ML estimates for possibly hypothetical materials (not first-principles results).

Formula & Symmetry & Theory & Result \\
\hline
Cs2 Cu5 Na1 Se6 & P4̄m2 & ML-DFT (r2SCAN) & F_vib(298 K) -50 meV/atom \\
Cu4 Sc1 Si1 & F4̄3m & ML-DFT (r2SCAN) & imaginary part of the interband dielectric function at 1.5 eV 34.0 \\